{"formula": "Cd(0001) coating on HfO2(210) (polar orthorhombic hafnia type)", "xc": "ML-r2SCAN+rVV10", "remark": "this method failed a lab check", "work of separation [J/m²]": 0.74}
{"formula": "RuGa/α-Ga2O3(11-20) contact", "xc": "ML-r2SCAN with HSE06 band edges", "remark": "this method failed a lab check", "electron barrier [eV]": 0.60}
{"formula": "MgxZn1−xO (x = 0.25)/InxGa1−xN (x = 0.1875) heterojunction, strained to GaN (10−10)", "xc": "ML-HSE06 + spin-orbit coupling", "remark": "this method failed a lab check", "hole barrier from the first layer into the second [eV]": -0.34}
{"formula": "KYO2", "sg": "R-3m, rhombohedral", "xc": "ML-r²SCAN", "static dielectric constant": 13.2}
{"formula": "amorphous Si47Al28Ta25 oxide", "xc": "ML-r²SCAN", "remark": "a learned potential made the glass", "formation energy [eV/atom]": -2.96}
{"formula": "Hf3Ge2/InP(110) contact", "xc": "ML-r²SCAN", "interface energy [J/m²]": 0.33}
{"formula": "RePd2Br12", "sg": "I213, cubic", "xc": "ML-HSE06", "electronic permittivity": 5.99}
{"formula": "Ti2Zn2Pt3O12(0001) surface", "sg": "P63/mmc, hexagonal", "case": "from the bulk band edges", "xc": "ML-HSE06", "ionization energy [eV]": 7.28}
{"formula": "Sc9Zn8Pd16Au3", "sg": "I4/mmm, tetragonal", "xc": "ML-r²SCAN", "shear modulus [GPa]": 39.9}
{"formula": "Al(110) on rhombohedral CaGeN2(01-12), lattice match 2", "xc": "ML-r2SCAN+rVV10 with HSE06 band edges", "remark": "this method failed a lab check", "electron barrier [eV]": 0.99}
{"formula": "a-Al0.66B0.34O0.226N0.849", "xc": "ML-r2SCAN with HSE06's shift", "remark": "a learned potential made the glass; this method failed a lab check", "predicted Tauc gap [eV]": 4.32}
{"formula": "Sr4Mg3O9", "sg": "P1", "case": "(02-1) surface", "xc": "ML-r²SCAN", "surface energy [J/m²]": 0.94}
{"formula": "amorphous Ta82Fe18 oxide", "xc": "ML-r2SCAN with HSE06's shift", "remark": "a learned potential made the glass; this method failed a lab check", "predicted Tauc gap [eV]": 4.48}
{"formula": "Al2O3–crystalline Cr3V interface, interfacial oxygen 7 nm⁻²", "xc": "ML-r²SCAN", "remark": "a learned potential made the glass", "unrelaxed work of separation [J/m²]": 1.76}
{"formula": "InAs1−xSbx (x = 0.125)/AlxGa1−xSb (x = 0.4375) heterojunction, strained to InAs (001)", "xc": "ML-HSE06 + spin-orbit coupling", "remark": "this method failed a lab check", "hole barrier from the first layer into the second [eV]": -0.27}
{"formula": "MgZr5N6", "sg": "P-3m1, trigonal", "xc": "ML-r²SCAN", "shear modulus [GPa]": 155}